Estimates from a network trained on simulations for known or invented materials.

- Sr2Pt4AuGa3 (I4/mmm): ML-r²SCAN optical reflectivity R at 550 nm 56.1 %
- Sr16Ta8Mn7Fe (I4/mmm): ML-r²SCAN optical reflectivity R at 550 nm 49.2 %
- Ta15Rh40Ge8 (Cm): ML-r²SCAN optical reflectivity R at 550 nm 54.6 %
- Sc3Ga4Ge2W2 (Immm): ML-r²SCAN optical reflectivity R at 550 nm 50.7 %
- Ni2SiTe4 (P3m1): ML-r2SCAN+rVV10 optical reflectivity R at 550 nm 50.3 %
- Cu2Ag3 (P-3m1): ML-r²SCAN optical reflectivity R at 550 nm 81.8 %
- Au2COsP2O2 (P-4m2): ML-r²SCAN optical reflectivity R at 550 nm 39.5 %
- LaMgGaRuAu (Pmm2): ML-r²SCAN optical reflectivity R at 550 nm 53.9 %
- Ba3Zn2Ga4 (C2/m): ML-r²SCAN optical reflectivity R at 550 nm 40.9 %
- Zr4CuSn (P-31m): ML-r²SCAN optical reflectivity R at 550 nm 53.4 %
- La2Y4Mg6Pt9 (Fddd): ML-r²SCAN optical reflectivity R at 550 nm 52.7 %
- Ca2RhAl (R3m): ML-r2SCAN+rVV10 optical reflectivity R at 550 nm 52.4 %
- HfB3Pd3Au2 (P-3m1): ML-r²SCAN optical reflectivity R at 550 nm 49.3 %
- Zn3Si2Ni8Ag4 (Amm2): ML-r²SCAN optical reflectivity R at 550 nm 55.6 %
- ordered BaAu2Al0.5In1.5 (P-4m2): ML-r²SCAN optical reflectivity R at 550 nm 67.7 %
- Hf3Bi6Ir2Pt4 (P21/m): ML-r2SCAN+rVV10 optical reflectivity R at 550 nm 52.7 %
- Ti2Pd9Sn (P4/mmm): ML-r²SCAN optical reflectivity R at 550 nm 65.0 %
- Co4Ag7Pd6 (R-3): ML-r²SCAN optical reflectivity R at 550 nm 62.2 %
- SrLaY2Se4 (P2/m): ML-r2SCAN+rVV10 optical reflectivity R at 550 nm 23.1 %
- Ca2Pt3Ga4Sn (P-4m2): ML-r²SCAN optical reflectivity R at 550 nm 60.9 %
- Mn3Co4SnRh (F-43m): ML-r²SCAN optical reflectivity R at 550 nm 52.1 %
- Sc2MoCuGa4 (Amm2): ML-r²SCAN optical reflectivity R at 550 nm 50.3 %
- Ta6SnBi (Pm-3): ML-r²SCAN optical reflectivity R at 550 nm 54.6 %
- Y2RuSi2 (C2/m): ML-r²SCAN optical reflectivity R at 550 nm 44.1 %